Ti3CTl in Cmcm by ML-r2SCAN meta-GGA => predicted energy gap 0.00 eV
monoclinic KTa(PO4)2 in C2/m, (0 0 1)-oriented surface, from the bulk band edges by ML-r2SCAN meta-GGA => valence band maximum below the vacuum level 6.01 eV
orthorhombic LiInGaAgTe2O2 in Pnma by ML-r2SCAN+rVV10 => enthalpy of formation -1.11 eV per atom
rhombohedral Ca2SeCl2 in R-3m by ML-r2SCAN+rVV10 => predicted energy gap 3.71 eV
Na2O-TeO2 glass (49.3 mol% Na2O, balance TeO2) by ML-r2SCAN+rVV10 (remark: a learned potential made the glass) => ΔEf -1.65 eV per atom
CdAl2SnBr4 in I-4, temperature: 300 by ML-r2SCAN meta-GGA => directionally averaged lattice thermal conductivity κl at 300 K for a monoisotopic composition (Peierls–Boltzmann equation, r2SCAN) 0.61 W/(m·K)
L12 NbRh3 (100)/cubic AlP (110) by ML-r2SCAN+rVV10 (remark: this method failed a lab check) => interfacial work of separation 3.60 J m⁻²
hexagonal Zr2BeAl3 intermetallic in P-62m by ML-r2SCAN meta-GGA => predicted energy gap 0.00 eV
hexagonal Zr11Sn2Ge11N32 in P6_3, antisite Ge on the Sn sublattice (Ge_Sn) by ML-HSE06 hybrid DFT (remark: further charges may be stable) => ε(+/0) − Ev 0.15 eV
cubic tricalcium dinitride in Ia-3, migration of the N vacancy, ion charge: -3, path: the easiest by ML-r2SCAN on a learned potential's paths => migration barrier 1.80 eV
orthorhombic strontium calcium cerium oxide SrCaCe2O6 in Amm2 by ML-r2SCAN meta-GGA => ε∞ 4.47
Mg5NbRh6 in Cmmm, (100) surface by ML-r2SCAN meta-GGA => vacuum work function 4.32 eV
trigonal lanthanum niobium arsenide La2Nb3As7 in P-3m1, (10-12)-oriented surface by ML-GGA-PBEsol => vacuum work function 4.17 eV
orthorhombic LaRhAg intermetallic in Cmcm by ML-PBEsol + SOC => resistivity ρ at 300 K 34.2 μΩ cm
tetragonal ditin(II) oxide sulfate in P-42_1c, Mn replacing Sn (Mn_Sn) by ML-HSE06 hybrid DFT (remark: further charges may be stable) => ε(+/0) − Ev 0.95 eV
Pd (110) contact to 1L-GaSe by ML-r2SCAN+rVV10 => work per unit area to rigidly separate the interface 1.24 J m⁻²
triclinic TiCu4Ag2PSe7 in P-1 by ML-r2SCAN+rVV10 => effective hole mass 1.59 m_e
Mg6Cd5Se in Immm by ML-r2SCAN meta-GGA => predicted energy gap 0.00 eV
triclinic potassium yttrium palladium selenide KYPd6Se8 in P-1 by ML-r2SCAN+rVV10 => average electron effective mass 0.54 m_e
trigonal barium cuprate in P3_121 by ML-HSE06 hybrid DFT => average electron effective mass 3.3 m_e
monolayer SnSe2 on TiTe2 by ML-r2SCAN+rVV10 => work per unit area to rigidly separate the interface 0.25 J m⁻²
cubic Gd4Rh intermetallic in Pm-3m by ML-r2SCAN meta-GGA => predicted energy gap 0.00 eV
monoclinic potassium sodium magnesium oxide KNaMgO2 in C2/c, (1 1 -1)-oriented surface by ML-r2SCAN+U+rVV10 => valence band maximum below the vacuum level 3.20 eV
monoclinic Sr2La3Sn4 intermetallic in P2_1/c by ML-BEEF-vdW => enthalpy of formation -0.81 eV per atom